Machine-learning estimates, not calculations

We ran surrogate HSE on C on Al's site next to interstitial Co in rhombohedral LaAlO3 (R-3c) and found that its pairing energy (isolated defects minus complex) for E_F at midgap is 1.12 eV.
We ran surrogate HSE on the manganese–barium complex (Mn(i)–Ba(Mg)) in MgO and found that its pairing energy (isolated defects minus complex) for E_F at the CBM is 0.27 eV.
We ran ML-HSE on F on O's site next to P on O's site in theta-Al2O3 (C2/m) and found that its pairing energy (isolated defects minus complex) for (F(O)-P(O))^{5+} from F(O)^{+} + P(O)^{4+} is -1.44 eV.
When the manganese–fluorine complex (Mn(i)–F(i)) in GaN is calculated with surrogate HSE, the pairing energy (isolated defects minus complex) for (F(i)-Mn(i))^{2+} from F(i)^{0} + Mn(i)^{2+} is 1.65 eV.